Machine-learning estimates, not calculations

ML-estimated r²SCAN+rVV10 predicts that hexagonal YB₂(101̄0) with a hexagonal TiSe(101̄0) overlayer has an ideal work of separation of 3.7 J m⁻². ML-estimated r²SCAN+rVV10 predicts that TiSi2-type RuAl₂(001) with a rhombohedral RhF₃(011̄2) overlayer has an ideal work of separation of 2 J m⁻². ML-estimated r²SCAN+rVV10 predicts that tetragonal Ti₃Ge(110) with a cubic MgAg(110) overlayer has an ideal work of separation of 2.1 J m⁻². ML-estimated r²SCAN+rVV10 gives Pnma PtSi(011) on Pc Ag2ZnSiO4(010) (remark: this method failed a lab check: work of separation) an ideal work of separation of 2.4 J m⁻². ML-estimated r²SCAN+rVV10 predicts that orthorhombic TiSi(210) with a fcc Cu(100) overlayer has an ideal work of separation of 3.2 J m⁻². ML-estimated r²SCAN+rVV10 predicts that SiO₂(100) [P4₁2₁2] with a rhombohedral Ba₂BiSbO₆(112̄0) overlayer has an ideal work of separation of 2.7 J m⁻². ML-estimated r²SCAN+rVV10 gives antifluorite K₂Te(110) with a tetragonal BaTiO₃(110) overlayer an ideal work of separation of 0.7 J m⁻². ML-estimated r²SCAN+rVV10 gives rhombohedral InSe(0001) with a tetragonal Ba₂SnO₄(001) overlayer an ideal work of separation of 0.3 J m⁻². ML-estimated r²SCAN+rVV10 gives orthorhombic ZnSb(001) with a fluorite-type PtIn₂(111) overlayer (remark: this method failed a lab check: work of separation) an ideal work of separation of 1 J m⁻². ML-estimated r²SCAN+rVV10 predicts that hexagonal Ru(0001) with a B2 HoRh(111) overlayer has an ideal work of separation of 3.8 J m⁻². ML-estimated r²SCAN+rVV10 predicts that orthorhombic perovskite-type NaTaO₃(010) with a TiN(001) overlayer (remark: this method failed a lab check: a work of adhesion's change between two substrates) has an ideal work of separation of 1.1 J m⁻². ML-estimated r²SCAN+rVV10 predicts that trigonal Ta₂C(101̄0) with an orthorhombic Y₃Ge₄(001) overlayer has an ideal work of separation of 3.4 J m⁻². ML-estimated r²SCAN+rVV10 predicts that tetragonal TiAl(101) with a rock-salt ThSe(100) overlayer has an ideal work of separation of 1.8 J m⁻². ML-estimated r²SCAN+rVV10 predicts that rhombohedral Ba₂NF(011̄2) with a trigonal Pd₃P₂S₈(0001) overlayer has an ideal work of separation of 1.2 J m⁻². ML-estimated r²SCAN+rVV10 predicts that P21/c ZrO2(110) on I4/mmm Na2HgO2(001) has an ideal work of separation of 1 J m⁻². ML-estimated r²SCAN+rVV10 predicts that P63/mmc Ti2AlN(10-10) on Cmc21 WP2(010) has an ideal work of separation of 1.9 J m⁻². ML-estimated r²SCAN+rVV10 gives hexagonal Ti₂AlC(0001) with a cubic Mo₃Ga(111) overlayer an ideal work of separation of 4.2 J m⁻². ML-estimated r²SCAN+rVV10 predicts that hexagonal ZnO(101̄0) with a hexagonal NbB₂(0001) overlayer (remark: this method failed a lab check: work of separation) has an ideal work of separation of 3.2 J m⁻². ML-estimated r²SCAN+rVV10 predicts that pyrochlore La₂Sn₂O₇(100) with a fcc Cu(100) overlayer (remark: this method failed a lab check: work of separation) has an ideal work of separation of 1.2 J m⁻². ML-estimated r²SCAN+rVV10 predicts that Pm-3m ThRh3(100) on P-4m2 Ga2AsP(001) [zincblende (100)] (remark: this method failed a lab check: work of separation) has an ideal work of separation of 3.9 J m⁻². ML-estimated r²SCAN+rVV10 gives spinel MgIn₂S₄(100) with a body-centered tetragonal In(110) overlayer (remark: this method failed a lab check: work of separation) an ideal work of separation of 0.8 J m⁻². ML-estimated r²SCAN+rVV10 gives orthorhombic K₂PtS₂(001) with a cubic CaS(100) overlayer an ideal work of separation of 0.3 J m⁻². ML-estimated r²SCAN+rVV10 gives andalusite-type Al₂SiO₅(101) with a Cu(001) overlayer (remark: this method failed a lab check: a work of adhesion's change between two substrates) an ideal work of separation of 0.8 J m⁻². ML-estimated r²SCAN+rVV10 gives tetragonal YSi₂(103) with an orthorhombic CaAg(010) overlayer an ideal work of separation of 1.4 J m⁻². ML-estimated r²SCAN+rVV10 gives orthorhombic NiGe(101) with a fcc Ag(110) overlayer an ideal work of separation of 2 J m⁻². ML-estimated r²SCAN+rVV10 predicts that orthorhombic ZnSiN₂(010) with a cubic YIr₂(110) overlayer (remark: this method failed a lab check: work of separation) has an ideal work of separation of 2.4 J m⁻². ML-estimated r²SCAN+rVV10 gives rutile RuO₂(101) with a cubic ZrMo₂(100) overlayer an ideal work of separation of 5.2 J m⁻². ML-estimated r²SCAN+rVV10 gives orthorhombic Sr₂Nb₂O₇(010) with a tetragonal FeNi(100) overlayer (remark: this method failed a lab check: work of separation) an ideal work of separation of 1.3 J m⁻². ML-estimated r²SCAN+rVV10 predicts that trigonal Ge₂Sb₂Te₅(0001) with a hexagonal C(0001) overlayer (remark: this method failed a lab check: work of separation) has an ideal work of separation of 0.3 J m⁻². ML-estimated r²SCAN+rVV10 gives Cmcm CaAg(010) on P-3m1 CaZn2As2(10-11) (remark: this method failed a lab check: work of separation) an ideal work of separation of 1 J m⁻². ML-estimated r²SCAN+rVV10 gives orthorhombic antiperovskite Sr₃SiO(010) with a cubic Mo₃Ge(100) overlayer (remark: this method failed a lab check: work of separation) an ideal work of separation of 1.9 J m⁻². ML-estimated r²SCAN+rVV10 gives cubic LaRh₂(110) with a monoclinic Pt₅Se₄(001) overlayer an ideal work of separation of 2.5 J m⁻².